Predictions of a model fitted to DFT for materials that may not exist (not simulated directly)

(TeO2)0.51(ZnO)0.49 glass by ML-r²SCAN with HSE06's shift (remark: a learned potential made the glass; this method failed a lab check) -> estimated optical band gap (Tauc) 3.7 eV
SiO2–Al2O3–TiO2 glass (86.2 mol% SiO2, 10.5 mol% Al2O3, 3.3 mol% TiO2) by an ML model of a learned potential -> density 2.2 g/cc